Surrogate-model predictions

With estimated HSE, we obtain for C diffusing interstitially in alumina in C2/m (θ-phase, 2+ charge state) a migration barrier of 1.39 eV.

With ML-estimated r²SCAN, we obtain for migration of the Y_{Si}–V_{Si} pair in silicon carbide in P63mc (4H, 1- charge state) a migration barrier of 4.32 eV.